{"compound": "Cr2Fe", "space_group": "P-62m, no. 189", "method": "ML-DFT-r2SCAN", "plasmonic quality −ε1/ε2 at 633 nm": 0.00}
{"compound": "Ba4CaS4Se3Sr3Te", "space_group": "I-4, no. 82", "method": "ML-r2SCAN+rVV10", "electron mass (in the ab plane) [m_e]": 0.48}
{"compound": "Ag3Ga2W", "space_group": "R3m, no. 160", "method": "ML-DFT-r2SCAN", "interband ε2 (2 eV)": 18.7}
{"compound": "As12O50Si5Sn5", "space_group": "P-4, no. 81", "system": "Si_O", "method": "ML-DFT-HSE06", "remark": "further charges may be stable", "transition level below conduction band (+1/0) [eV]": 1.52}